Neither calculated nor measured, every value below is a machine-learned model's estimate of what the named method would find. Some random noise has been added.

Method: ML-predicted r2SCAN; property: work of separation after relaxation; structure: a layer of Bi(0001) on a substrate of baddeleyite-type ZrO2(-111) with an amount of S equivalent to 3/4 ML sandwiched between them (remark: not checked against measurements); value: 0.26 J/m².
The ML-predicted r2SCAN+rVV10 relaxed separation work for the Sn(100)/fluorite-type CoSi2(110) stack with 1 ML of F between the layers (remark: this method has passed no lab check, and failed one on pairs that react) is about 0.5 J/m2.
The interfacial work of separation (both surfaces relaxed, impurity retained by the one that binds it more strongly) obtained with ML-predicted r2SCAN+rVV10 for the Mg(0001)-on-TiC(001) (rock salt structure) interface carrying a sheet density of 3.9e14 Ti atoms per cm² (remark: this method has passed no lab check, and failed one on pairs that react) is 2.10 J/m².
Within the ML-predicted r2SCAN+rVV10 approximation, the relaxed work of separation (impurity left on the energetically preferred surface) for a film of In(101) on TaN-ended ε-Fe2N-type Ta2N(11-21) with B at an areal density of 9.8 nm^-2 at the interface (remark: this method has passed no lab check, and failed one on pairs that react) takes the value 2.02 J/m².
If you need the relaxed separation energy per unit area for the Nb(110)/B-type pentoxide-type Nb2O5(111) junction incorporating 13.9 O atoms per square nanometre (remark: this method failed a lab check: a work of adhesion's change between two substrates), ML-predicted r2SCAN+rVV10 gives 1.44 J/m².
Here the work of separation for quartz-type GeO2(0001) coated with Ru(0001), with B at 11.9 atoms per nm² at the boundary (remark: this method failed a lab check: a work of adhesion's change between two substrates) is given by ML-predicted r2SCAN+rVV10 as 1.4 J/m².
The film-substrate work of separation (including relaxation, with the impurity remaining on the surface where it is more stable) for the TiN(001)/La-ended X1 oxyorthosilicate-type La2SiO5(010) junction incorporating F at 0.38 monolayer coverage (remark: this method failed a lab check: a work of adhesion's change between two substrates), according to ML-predicted r2SCAN+rVV10, is 1.67 J/m².
ML-predicted r2SCAN | the W(110)/rhombohedral trifluoride-type AlF3(01-12) junction incorporating 2.8e14 Si atoms per square centimetre (remark: not checked against measurements) | relaxed work of separation | about 0.42 J/m2
For the relaxed separation energy per unit area for Mo(110) on NbC(001) (rock salt structure) with 11.0 atoms of F per square nanometre between them (remark: this method has passed no lab check, and failed one on pairs that react), the ML-predicted r2SCAN+rVV10 value is 1.19 J/m².
This section concerns a film of Hf(0001) on Hf-ended HfB2(0001) (aluminium diboride structure) with Al at 10.1 atoms per nm² at the interface (remark: this method has passed no lab check, and failed one on pairs that react), whose relaxed work of separation in ML-predicted r2SCAN+rVV10 is 3.84 J/m².
We report the ML-predicted r2SCAN+rVV10 film-substrate work of separation (including relaxation, with the impurity remaining on the surface where it is more stable) for a film of Sb(0001) on TaSi2(10-11) (C40 structure) with N at 1.90 monolayer coverage at the interface (remark: this method has passed no lab check, and failed one on pairs that react) as 0.8 J/m2.
